{"formula": "monoclinic Tm2O2S (thulium oxysulfide)", "sg": "#4", "xc": "ML-r2SCAN meta-GGA", "hole effective mass mp* [m_0]": 1.22}
{"formula": "CsGaCl4", "sg": "Pmn21", "xc": "ML-r²SCAN+rVV10", "hole effective mass mp* [m_0]": 7.0}
{"formula": "Li2SnMgS4", "sg": "I-42m", "case": "carriers: holes", "xc": "ML-HSE06 with spin-orbit coupling where it matters, averaged at 300 K, over all directions", "HSE06 mean hole effective mass mh* [m_0]": 1.42}
{"formula": "triclinic C13H11Cl2AsO4", "sg": "#2", "xc": "ML-r²SCAN+rVV10", "hole effective mass mp* [m_0]": 9.9}
{"formula": "AgRu2O2(PO4)(P2O7)", "sg": "P21/c", "xc": "ML-r²SCAN+U", "hole effective mass mp* [m_0]": 5.2}
{"formula": "rhombohedral CH3NH3F", "sg": "#160", "xc": "ML-r²SCAN+rVV10", "hole effective mass mp* [m_0]": 5.0}
{"formula": "orthorhombic CoHVO3·H2O", "sg": "#29", "xc": "ML-r²SCAN+U+rVV10", "hole effective mass mp* [m_0]": 8.0}
{"formula": "AgZn2GaSe4", "sg": "I-42m", "xc": "ML-r2SCAN meta-GGA", "hole effective mass mp* [m_0]": 0.73}
{"formula": "In31OsTe16S32", "sg": "Cm", "xc": "ML-r²SCAN+rVV10", "hole effective mass mp* [m_0]": 8.1}
{"formula": "monoclinic BaBi2F8", "sg": "#12", "xc": "ML-r2SCAN meta-GGA", "hole effective mass mp* [m_0]": 2.11}
{"formula": "trigonal CsMgSbCl6", "sg": "#149", "xc": "ML-r²SCAN+rVV10", "hole effective mass mp* [m_0]": 16.2}
{"formula": "orthorhombic RbCuP", "sg": "#64", "xc": "ML-r²SCAN+rVV10", "hole effective mass mp* [m_0]": 0.95}
{"formula": "GaCrS3", "sg": "C2/c", "xc": "ML-r2SCAN meta-GGA", "hole effective mass mp* [m_0]": 1.91}
{"formula": "monoclinic C16H13Br2IN2O3", "sg": "#4", "xc": "ML-r²SCAN+rVV10", "hole effective mass mp* [m_0]": 8.5}
{"formula": "rhombohedral LaLuF6", "sg": "#148", "xc": "ML-r2SCAN meta-GGA", "hole effective mass mp* [m_0]": 6.2}
{"formula": "orthorhombic RbCs2NaBr4", "sg": "#63", "xc": "ML-r²SCAN+rVV10", "hole effective mass mp* [m_0]": 5.3}